Approximate values: calculated results with some random noise added.

Modelling the α-Mg3Sb2(0001)/monoclinic Zn3Mo2O9(001) interface with approximate r2SCAN+rVV10, one finds that the work of separation is 0.82 J/m².
The approximate r2SCAN+rVV10 number for the work of separation of the orthorhombic Ti9Se2(010)/rock-salt MgO(100) interface (remark: this method failed a lab check: work of separation) is 0.83 J/m².
Property: work of separation; system: Pnma P2O5(100) on Pnna GeAsSe(001); approximate r2SCAN+rVV10 value: 0.0 J/m².
The approximate r2SCAN+rVV10 work of separation for the monoclinic SrBi2O4(100)/rhombohedral RbNdS2(10-14) interface is about 0.07 J/m².
For Al(001)/TiSi(001) (remark: this method failed its lab check), the approximate r2SCAN+rVV10 work of separation is about 2.1 J/m².
For the work of separation for the hexagonal TiB2(0001)/rhombohedral Ti5Al2C3(0001) interface, the approximate r2SCAN+rVV10 value is about 8.1 J/m².
Approximate r2SCAN+rVV10 predicts the work of separation for Co(0001)/Ta3N5(110) (remark: this method failed its lab check) to be 1.8 J/m².
Within the approximate r2SCAN+rVV10 approximation, the work of separation for AgMg(110)/NbSi2(0001) takes the value about 2.3 J/m².
For reference, the approximate r2SCAN+rVV10 work of separation for the AlSe bilayer (remark: this method failed a lab check: work of separation) is about 0.09 J/m².
System: the hexagonal Ru(10-10)/β-KBiS2(10-14) interface (remark: this method failed a lab check: work of separation); functional: approximate r2SCAN+rVV10; work of separation: about 1.8 J/m².
Result for the rhombohedral RbTbSe2(10-11)/cubic Si(100) interface, approximate r2SCAN+rVV10 level, work of separation: 0.76 J/m².
This section concerns Fm-3m PaAs(100) on Pm-3m MgAg(100), whose work of separation in approximate r2SCAN+rVV10 is about 1.54 J/m².
With approximate r2SCAN+rVV10, the work of separation for the hexagonal Hf(10-11)/hexagonal Sc5Ge3(10-10) interface is about 3.18 J/m².
For Ag(001) on Sr-ended SrVO3(001) (cubic perovskite structure), the work of separation expected from approximate r2SCAN+rVV10 is about 0.85 J/m².
The approximate r2SCAN+rVV10 number for the work of separation of Na(110) on TaN(11−20) (ε-TaN structure) is 1.2 J/m².
Note that the approximate r2SCAN+rVV10 work of separation for the cubic HfO2(111)/trigonal CaMg2Sb2(0001) interface is about 0.33 J/m².
